Cs$_{4}$Fe$_{3}$Cl$_{10}$ (space group I4/mmm)
functional: ML-r2SCAN+rVV10
ab-plane effective electron mass: 3 m0

Li2CaSi2O5(CO3) (space group P6322)
functional: ML-r2SCAN meta-GGA
ab-plane effective electron mass: 0.6 m0

Sr$_{11}$Hf$_{3}$Si$_{4}$Ge$_{3}$O$_{31}$ (space group P31c)
functional: ML-r2SCAN meta-GGA
ab-plane effective electron mass: 0.5 m0

LiNpN$_{2}$ (space group I4$_{1}$/amd)
functional: ML-r2SCAN meta-GGA
ab-plane effective electron mass: 4 m0

CsCa(NO$_{2}$)$_{3}$ (space group R3)
functional: ML-r2SCAN meta-GGA
ab-plane effective electron mass: 10 m0

Mg$_{3}$BaCl$_{8}$ (space group R$\bar{3}$m)
functional: ML-r2SCAN+U+rVV10
ab-plane effective electron mass: 0.4 m0

SrHfWO$_{6}$ (space group P$\bar{3}$1c)
functional: ML-r2SCAN+U
ab-plane effective electron mass: 2.4 m0

Sr$_{8}$AlGa$_{3}$Sb$_{4}$O$_{24}$ (space group R$\bar{3}$)
functional: ML-r2SCAN meta-GGA
ab-plane effective electron mass: 0.3 m0

Ba$_{6}$Zr$_{3}$As$_{2}$P$_{4}$N$_{18}$ (space group R$\bar{3}$m)
functional: ML-r2SCAN meta-GGA
ab-plane effective electron mass: 0.9 m0

AlIrBr6 (space group P-31c)
functional: ML-r2SCAN+U+rVV10
ab-plane effective electron mass: 4 m0

La$_{2}$O$_{2}$(CN$_{2}$) (space group P6$_{3}$/mmc)
functional: ML-r2SCAN meta-GGA
ab-plane effective electron mass: 1.9 m0

Cs$_{2}$TiAu$_{2}$Br$_{4}$ (space group I4/mmm)
functional: ML-r2SCAN+rVV10
ab-plane effective electron mass: 1.6 m0

La$_{6}$Ge$_{3}$At$_{4}$I$_{2}$ (space group P$\bar{3}$c1)
functional: ML-r2SCAN+rVV10
ab-plane effective electron mass: 0.3 m0

Ba$_{2}$ZrSe$_{2}$S$_{2}$ (space group I4/mmm)
functional: ML-r2SCAN+rVV10
ab-plane effective electron mass: 0.19 m0

InGeErS (space group P3m1)
functional: ML-r2SCAN+rVV10
ab-plane effective electron mass: 0.3 m0

Ca$_{2}$ZrF$_{8}$ (space group P$\bar{4}$2$_{1}$c)
functional: ML-r2SCAN meta-GGA
ab-plane effective electron mass: 13 m0